About these data: all values are estimated by a machine-learned model of the named method and are neither calculated nor measured. Some random noise has been added.

The short answer is that the estimated r2SCAN dopant segregation energy (positive if the dopant prefers the semiconductor interior to every interface site) for an extra Al atom between lattice sites at the interface that Si(111) forms with Ti2Ga3 (remark: an idealized interface) is -2.02 eV.
Entry for a pair of adjacent defects in SiGe (F-43m) comprising a single Li interstitial and one Hf atom in place of a host Si atom (remark: all defects neutral): estimated HSE06 defect-pair binding energy = 0.33 eV.
System: Au(001) in contact with rock salt-type TaC(001) across an interface containing C at an areal density of 13.9 nm^-2 (remark: this method has passed no lab check, and failed one on pairs that react); functional: estimated r2SCAN+rVV10; work of separation (relaxed separated slabs minus the joined interface, per unit area, with the impurity on its preferred side): about 1.50 J/m2.
Here the trapping energy (energy released when the neutral cluster binds one more neutral interstitial) for an interstitial Li atom attached to a monovacancy with one C substituted in its first shell in silicon is given by estimated HSE06 as 2.7 eV.
For the defect binding energy (pair and separate parts all uncharged, positive means bound) for a complex of interstitial B and Cd at a site normally held by Ge at nearest-neighbour separation in Ge (Fd-3m), the estimated HSE06 value is 0.9 eV.
We report the estimated r2SCAN+rVV10 relaxed work of separation (cost per unit area of detaching the film, with the impurity on the more favourable face) for the Co(0001)-on-Sr-ended orthorhombic perovskite-type SrHfO3(101) interface carrying 8.3e14 S atoms per square centimetre (remark: this method failed a lab check: a work of adhesion's change between two substrates) as 0.53 J/m².
The estimated HSE06 functional places the binding energy (drop in energy from two distant neutral defects to one neutral pair) for a defect pair in monolayer MoS2 with an added Na atom on top of the layer next to a vacant S site at 1.6 eV.
Estimated HSE06 | an extra N atom between lattice sites paired with the B_Si substitutional defect at nearest-neighbour distance in SiGe, ordered as zinc blende (the real alloy is random) | binding energy (energy released when two neutral defects form a neutral pair) | 1.11 eV
Next is Ni occupying one Al site directly beside one Zn atom in an interstitial position in AlN (P63mc) (remark: all defects neutral), where estimated HSE06 puts the binding energy at 3.65 eV.
In the case of an interstitial B atom and F on the Ge sublattice side by side in SiGe, ordered as zinc blende (the real alloy is random), the neutral complex binding energy from estimated HSE06 is about 4.45 eV.
The estimated r2SCAN+rVV10 result for the relaxed separation work (lower of the values for leaving the impurity on the film or on the substrate) of the Cu(111)/Si-ended X1 oxyorthosilicate-type La2SiO5(010) junction incorporating 0.41 ML of H (remark: this method failed a lab check: a work of adhesion's change between two substrates) is 0.7 J/m2.
Estimated HSE06 | fluorite CeO2 with Fe substituting for Ce sitting right next to substitutional Na on the Ce site (remark: all defects neutral) | pairwise binding energy | about 0.8 eV
For a layer of Nb(110) on a substrate of LaScO3(010) (orthorhombic perovskite structure) with Cl at 0.67 monolayer coverage sandwiched between them (remark: not checked against measurements), estimated r2SCAN gives the work of separation (relaxed separated slabs minus the joined interface, per unit area, with the impurity on its preferred side) as 0.41 J/m².
The predicted binding energy (drop in energy from two distant neutral defects to one neutral pair) for the 1NN complex of Ag at a site normally held by Ti with one Pd atom in an interstitial position in anatase TiO2, using estimated HSE06, is about 3.41 eV.
Note that the estimated r2SCAN segregation energy per atom (most stable interface position minus a position inside the semiconductor) for a single Sn atom replacing Si at the junction of Au (fcc) and Si(001) (remark: an idealized interface) is about -0.4 eV.
Next is a cluster of one Ga and one Be substituted next to a vacancy in silicon (remark: all defects neutral), where estimated HSE06 puts the total vacancy-dopant binding energy at 2.9 eV.
For reference, the estimated HSE06 binding energy (separated minus paired, all defects neutral) for cuprite Cu2O with the Mn interstitial sitting right next to Nb on the Cu sublattice is about 2.62 eV.
